Estimates for ideal, clean interfaces

[ML-r²SCAN+rVV10] paraelectric BaAl2O4(10-10) with a cubic YB12(111) overlayer (remark: this method failed a lab check: work of separation): work per unit area to separate the interface into two free surfaces = 1.8 J m-2
[ML-r²SCAN+rVV10] PbFCl-type NdSF(001) with a monoclinic CoGe(001) overlayer (remark: this method failed a lab check: work of separation): work per unit area to separate the interface into two free surfaces = 1.6 J m-2